1. Si0.34375Ge0.65625/GaAs0.75P0.125Sb0.125 on Si0.63Ge0.37(110): ML-HSE06 with spin–orbit coupling (remark: this method failed a lab check) barrier height for holes going from Si₀.₃₄₃₇₅Ge₀.₆₅₆₂₅ to GaAs₀.₇₅P₀.₁₂₅Sb₀.₁₂₅ 0.04 eV
2. InAs₀.₆₂₅P₀.₃₇₅/AlSb heterojunction, strained to InAs (001): ML-HSE06 with spin–orbit coupling (remark: this method failed a lab check) barrier height for holes going from InAs₀.₆₂₅P₀.₃₇₅ to AlSb -0.33 eV
3. In₀.₁₈₇₅Al₀.₂₅Ga₀.₅₆₂₅As/AlAs heterojunction, strained to GaAs (001): ML-HSE06 with spin–orbit coupling (remark: this method failed a lab check) barrier height for holes going from In₀.₁₈₇₅Al₀.₂₅Ga₀.₅₆₂₅As to AlAs 0.52 eV
4. Cd₀.₀₆₂₅Mg₀.₉₃₇₅Se/InAs heterojunction, strained to InP (001): ML-HSE06 with spin–orbit coupling (remark: this method failed a lab check) barrier height for holes going from Cd₀.₀₆₂₅Mg₀.₉₃₇₅Se to InAs -1.80 eV
5. In0.75Ga0.25As0.3125P0.6875/In0.625Ga0.375As on GaAs0.8125P0.1875(001): ML-HSE06 with spin–orbit coupling (remark: this method failed a lab check) barrier height for holes going from In₀.₇₅Ga₀.₂₅As₀.₃₁₂₅P₀.₆₈₇₅ to In₀.₆₂₅Ga₀.₃₇₅As -0.37 eV
6. GaAs/Hg₀.₆₈₇₅Zn₀.₃₁₂₅S₀.₈₇₅Te₀.₁₂₅ heterojunction, strained to In₀.₂₅Al₀.₇₅As (001): ML-HSE06 with spin–orbit coupling (remark: this method failed a lab check) barrier height for holes going from GaAs to Hg₀.₆₈₇₅Zn₀.₃₁₂₅S₀.₈₇₅Te₀.₁₂₅ 0.55 eV
7. In0.3125Ga0.6875Sb/In0.125Ga0.875Sb on GaSb(001): ML-HSE06 with spin–orbit coupling (remark: this method failed a lab check) barrier height for holes going from In₀.₃₁₂₅Ga₀.₆₈₇₅Sb to In₀.₁₂₅Ga₀.₈₇₅Sb 0.07 eV
8. GaAs/Si₀.₉₃₇₅Sn₀.₀₆₂₅ heterojunction, strained to Si₀.₅Ge₀.₅ (001): ML-HSE06 with spin–orbit coupling (remark: this method failed a lab check) barrier height for holes going from GaAs to Si₀.₉₃₇₅Sn₀.₀₆₂₅ 0.18 eV